Estimated by a model fitted to DFT

At the surrogate HSE06 level, the carbon-magnesium pair (C_O–Mg_Al) in θ-Al2O3 (remark: shallow levels aren't counted) shows a transition level above valence band (+3/+2) of 2.09 eV.

According to ML-predicted r2SCAN, lanthanum interstitial migration in tetragonal SnO (triply positive) has a migration barrier of 1.12 eV.